| Compound | Space group | Method | Result |
|---|---|---|---|
| Rb7NaTeH16S7 | Imma | ML-DFT-HSE06 | refraction index 1.66 |
| TePdCo$_{2}$ | C2/m | ML-DFT-r2SCAN | unscreened Drude ħω_p 3.4 eV |